Estimates, from a fitted model

# ML-estimated volume per atom [Å³/atom]; ML-estimated highest Γ-point phonon frequency [THz]
ClEu2La5O9 | 17.93, 15.4
F14NbO2Sb2 | 15.51, 29.5
Cl2NiO6 | 13.40, 36.3
Na2Fe3S4 | 18.82, 11.7
monoclinic Li4ZnPH5C2O3 (P21/c, #14) | 10.18, 77.1
CPt3Y | 15.33, 17.2
CuPF5 | 13.65, 25.8
GeH6CN3Cl3 | 14.19, 89.4
BrC2Na8O6P | 14.96, 41.8
C14H16N2O8Co | 9.71, 103
BMn3O7P | 11.15, 41.0
Ag2Cr3Se8Sn | 22.2, 8.32
CsNb2O8P | 15.31, 34.8
V3P4Ba2O17 | 12.98, 36.2
Zr2H10S2O13 | 10.11, 88.3
Pt0.8Rh0.2 | 14.79, 5.82
Cs4P2PdS8 | 31.5, 19.8
AlClO3 | 13.45, 29.2
F2La3P3 | 21.6, 10.3
AuH3CSO7 | 11.60, 96.0
In2Ti | 20.5, 6.65
Rb2MnZn2S6 (Cc) | 25.2, 12.9
tetragonal H8I6N2Os (P4/mnc, #128) | 20.5, 64.7
CaILiNa3NbO5 | 15.70, 24.7